Surrogate-model predictions

V3Ge(110) (Pm-3n)/Co2B(101) (I4/mcm) junction by estimated r2SCAN+rVV10 → ideal work of separation 5.7 J m-2
HfSi2(021) (Cmcm)/YScO3(100) (Pnma) junction by estimated r2SCAN+rVV10 (remark: this method failed a lab check: work of separation) → ideal work of separation 1.3 J m-2
Al(111) (Fm-3m)/UO3(110) (Pm-3m) junction by estimated r2SCAN+rVV10 (remark: this method failed a lab check: work of separation) → ideal work of separation 1.7 J m-2
Pm-3m RuAl(100) on Pm-3m Ti3InN(100) by estimated r2SCAN+rVV10 → ideal work of separation 7.2 J m-2
NiGe(001) (Pnma)/Al2O3(01-12) (R-3c) junction by estimated r2SCAN+rVV10 (remark: this method failed a lab check: work of separation) → ideal work of separation 0.8 J m-2
ThP(100) (Fm-3m)/Li(100) (Im-3m) junction by estimated r2SCAN+rVV10 → ideal work of separation 1.1 J m-2
MgTiO3(10−14)–Ce(111) interface by estimated r2SCAN+rVV10 (remark: this method failed a lab check: a work of adhesion's change between two substrates) → ideal work of separation 1.7 J m-2
Pt3Si(110) (C2/m)/TiAl(101) (P4/mmm) junction by estimated r2SCAN+rVV10 → ideal work of separation 4.6 J m-2
GdScO3(001) (Pnma)/CsS(011) (Immm) junction by estimated r2SCAN+rVV10 → ideal work of separation 0.5 J m-2
P63/mmc Re(0001) on Imm2 SrSi6N8(100) by estimated r2SCAN+rVV10 (remark: this method failed a lab check: work of separation) → ideal work of separation 2.7 J m-2
Pnma SnSe(100) on P63/mmc YSF(0001) by estimated r2SCAN+rVV10 → ideal work of separation 0.4 J m-2
ErMg(111) (Pm-3m)/AgI(110) (F-43m) junction by estimated r2SCAN+rVV10 (remark: this method failed a lab check: work of separation) → ideal work of separation 1.9 J m-2
Cu3Al(100) (Pmmn)/SrSb2O6(10-11) (P-31m) junction by estimated r2SCAN+rVV10 (remark: this method failed a lab check: work of separation) → ideal work of separation 1.8 J m-2
TiH2(101) (I4/mmm)/HfRu(100) (Pm-3m) junction by estimated r2SCAN+rVV10 → ideal work of separation 3.6 J m-2
Pnnm FeAs2(101) on F-43m ZrCoBi(100) by estimated r2SCAN+rVV10 → ideal work of separation 2.7 J m-2
Hf3Si2(111) (P4/mbm)/Cu(111) (Fm-3m) junction by estimated r2SCAN+rVV10 → ideal work of separation 3.2 J m-2
Ni(001) on V2O5(001) (shcherbinaite structure) by estimated r2SCAN+rVV10 (remark: this method failed a lab check: a work of adhesion's change between two substrates) → ideal work of separation 1.3 J m-2
P4/nmm TaMoN(001) on I4/mmm HfH2(112) by estimated r2SCAN+rVV10 → ideal work of separation 2.1 J m-2
Ba5Ta4O15(0001) (P-3m1)/SiO2(101) (I-42d) junction by estimated r2SCAN+rVV10 → ideal work of separation 0.3 J m-2
HoHg(110) (Pm-3m)/SiC2N4(110) (Pn-3m) junction by estimated r2SCAN+rVV10 (remark: this method failed a lab check: work of separation) → ideal work of separation 1.4 J m-2
ZrC(100) (Fm-3m)/Na2PtO2(001) (Immm) junction by estimated r2SCAN+rVV10 (remark: this method failed a lab check: work of separation) → ideal work of separation 0.6 J m-2
brookite-structured TiO2(001)–Au(111) interface by estimated r2SCAN+rVV10 (remark: this method failed a lab check: a work of adhesion's change between two substrates) → ideal work of separation 0.6 J m-2
P6/mmm YSi2(11-20) on Pm-3n Mo3Ga(110) by estimated r2SCAN+rVV10 → ideal work of separation 4.1 J m-2
Mo-terminated SrMoO3(001)–Zn(0001) interface by estimated r2SCAN+rVV10 (remark: this method has passed no lab check, and failed one on pairs that react) → ideal work of separation 1.3 J m-2